Surrogate-model predictions

compound & theory & work of separation [J/m²] \\
\hline
cubic TiRe(100)/tetragonal cobalt distannide (110) & ML-r2SCAN+rVV10 & 3.85 \\